Predictions of a model fitted to DFT for materials that may not exist:

With ML-r2SCAN+U, we obtain for AlCrMg₄O₁₂ (C2) a hole mass of 7.4 m_e.

Calculations on Zn6SnS8 (Cmmm) with ML-hybrid DFT (HSE06) yield an energy of formation of -0.74 eV per atom.

With ML-hybrid DFT (HSE06), we obtain for zinc on the hafnium site in ZnHfO₃ (R-3) (remark: further charges may be stable) a transition level above valence band (0/-1) of 0.97 eV.

With ML-r2SCAN+rVV10, we obtain for Li₆CaBi₅ (P2/m) a shear modulus of 17.6 GPa.

With ML-r2SCAN+rVV10 with HSE06 band edges, we obtain for the ZnGa₂Te₄ (100) [I-4]/AlGaAs₂ (001) [P-4m2] [zincblende (100)] heterointerface a valence offset (film less substrate) of -0.59 eV.

Calculations on an Ag (110) [Fm-3m] contact to Sr₂In₂O₅ (100) [Ima2] with ML-r2SCAN+rVV10 with HSE06 band edges (remark: this method failed a lab check) yield an electron barrier of 1.34 eV.

With ML-DFT (r2SCAN), we obtain for the neutral yttrium vacancy in Y₄F₃Cu (R-3m) (in the yttrium-rich limit) a defect formation energy of 1.05 eV.

With ML-r2SCAN+U, we obtain for Ca₃Ga₈Bi₃O₂₀ (P-1) a mean electron mass of 7.3 electron masses.

With ML-DFT (r2SCAN), we obtain for Ta21Mn14Ag2B8Pt3 (P21) a shear modulus of 122 GPa.

Calculations on VHI₂Cl (C2/m) with ML-hybrid DFT (HSE06) yield an electronic permittivity of 4.32.

Calculations on Sr₂GaV₃O₁₁(10-1) (P-1) with ML-r2SCAN+U yield a surface energy of 0.57 J/m².

With ML-DFT (r2SCAN), we obtain for Na₂C₂Te₅ (Pnma) a mean electron mass of 0.82 electron masses.

With ML-r2SCAN with HSE06 band edges, we obtain for the interface between VIr₃ and β-Ga₂O₃ (100) (remark: this method failed a lab check) an electron barrier of 0.70 eV.

Calculations on a Sc₃Ag/a-Al₂O₃ gate stack with ML-DFT (r2SCAN) (remark: a learned potential made the glass; this method failed a lab check) yield an effective work function of 3.46 eV.

With ML-r2SCAN+rVV10, we obtain for C₁₂H₁₆ClCsO₄ (P-1) a mean electron mass of 6.8 electron masses.

Calculations on Sc2Te2Se2O13 (P3m1) with ML-DFT (r2SCAN) yield a hole mass of 4.7 m_e.

With ML-r2SCAN+rVV10, we obtain for a Cr (100) [Im-3m]/Ti₂GaC (0001) [P6₃/mmc] stack (remark: this method failed a lab check) a work of separation of 3.52 J/m².

Calculations on Sc₃GaMo₁₂C₈ (Pmm2) with ML-DFT (r2SCAN) yield an energy of formation of -0.31 eV per atom.

Calculations on BaSn0.5Ti0.5O3/Sr0.5Pb0.5TiO3 on BaSnO3(001) with an ML model of a dielectric-dependent hybrid with spin–orbit coupling (remark: this method failed a lab check) yield a hole barrier from the first layer into the second of -0.96 eV.

Calculations on the CdS (0001)B [P6₃mc]/NdAlO₃ (10-14) [R-3c] heterointerface with ML-r2SCAN+rVV10 with HSE06 band edges (remark: 4f levels left out) yield a valence offset (film less substrate) of 1.49 eV.

Calculations on Y11Nb3O24 (P1) with ML-DFT (r2SCAN) (remark: without LO-TO splitting) yield a top optical phonon of 797 cm⁻¹.

Calculations on Al₀.₉₂Ti₀.₀₈O₀.₈₄N₀.₄₇ glass with ML-DFT (r2SCAN) (remark: a learned potential made the glass) yield a predicted gap with tail states of 2.34 eV.

Calculations on an In₀.₂₅Ga₀.₇₅As/Al₀.₁₂₅Ga₀.₈₇₅As₀.₈₁₂₅P₀.₁₈₇₅ heterostructure grown on GaAs(001) with ML-HSE06 with spin–orbit coupling (remark: this method failed a lab check) yield a hole barrier from the first layer into the second of 0.24 eV.

Calculations on TiCu₃ (Cmcm) with ML-DFT (r2SCAN) yield an energy of formation of -0.08 eV per atom.

Calculations on the hydrogen interstitial in K₂CoS₂ (Ibam) (growth conditions giving the lowest defect formation energy) with ML-r2SCAN+rVV10 with HSE06 band edges (remark: further charges may be stable) yield a formation energy with Fermi level in mid gap of 1.82 eV.

With an ML model of a dielectric-dependent hybrid with spin–orbit coupling, we obtain for Na0.5Ag0.5NbO3/BaTiO3 on K0.5Ag0.5TaO3(001) (remark: this method failed a lab check) a hole barrier from the first layer into the second of 0.30 eV.

With ML-DFT (r2SCAN), we obtain for V₂WMn₃(10-10) (P-3m1) a surface energy of 2.52 J/m².

With ML-r2SCAN+rVV10 with HSE06 band edges, we obtain for the Td-WTe₂/arsenene monolayer junction (remark: this method failed a lab check) an electron barrier of 1.18 eV.

Calculations on the Li₂S (111) [Fm-3m]/SrTiO₃ (110) [Pm-3m] heterointerface with ML-r2SCAN+rVV10 with HSE06 band edges yield a valence offset (film less substrate) of 1.71 eV.

Calculations on Al₂O₃–MgO–SiO₂ glass (50.4 mol% Al₂O₃, 31.6 mol% MgO, 18 mol% SiO₂) with ML-DFT (r2SCAN) (remark: a learned potential made the glass) yield a formation energy of -3.05 eV/atom.

With ML-DFT (r2SCAN), we obtain for the (112) surface of PtMn2Au5 (P4/mmm) a work function of 4.85 eV.

With ML-r2SCAN+rVV10, we obtain for R-3m BaGeF6(01-12) on Pnma LaYO3(100) (remark: this method failed a lab check) a work of separation of 1.03 J/m².